According to ML-r²SCAN, Y₅Ni₂Bi (I4/mcm, no. 140) has a maximum local spin magnetic moment μ_spin within a sphere of 0.10 μ_B.
At the ML-r²SCAN level, RbMnSbSe₃ (P2₁/m, no. 11) shows a maximum local spin magnetic moment μ_spin within a sphere of 4.26 μ_B.
At the ML-r²SCAN level, CrMnAlB₂ (Amm2, no. 38) shows a maximum local spin magnetic moment μ_spin within a sphere of 2.09 μ_B.
According to ML-r²SCAN, CuHf(BO₃)₂ (C2/c, no. 15) has a maximum local spin magnetic moment μ_spin within a sphere of 0.71 μ_B.
At the ML-r²SCAN level, RhCuZnGa (F4̄3m, no. 216) shows a maximum local spin magnetic moment μ_spin within a sphere of 0.30 μ_B.
At the ML-r²SCAN+rVV10 level, CrTeS4 (P2/m) shows a maximum local spin magnetic moment μ_spin within a sphere of 2.54 μ_B.
According to ML-r²SCAN+rVV10, Ca(H₂VO₂)₂ (Pbca, no. 61) has a maximum local spin magnetic moment μ_spin within a sphere of 1.47 μ_B.
At the ML-r²SCAN level, Y₂CoRh₂ (Immm, no. 71) shows a maximum local spin magnetic moment μ_spin within a sphere of 1.95 μ_B.
At the ML-r²SCAN level, La₃CoRh₂ (P3̄m1, no. 164) shows a maximum local spin magnetic moment μ_spin within a sphere of 1.52 μ_B.
According to ML-r²SCAN, IrGaAl (Pnma, no. 62) has a maximum local spin magnetic moment μ_spin within a sphere of 0.29 μ_B.
At the ML-r²SCAN level, AgVCo (Amm2, no. 38) shows a maximum local spin magnetic moment μ_spin within a sphere of 1.52 μ_B.
According to ML-r²SCAN, Mg₂NbCo₂Ge₄Rh (Ibam, no. 72) has a maximum local spin magnetic moment μ_spin within a sphere of 0.65 μ_B.